ML estimates for known or invented materials (not calculations)

Within ML-r2SCAN, C2MnWN4 [I-42m, tetragonal] is found to have a predicted least direct gap of 1.12 eV.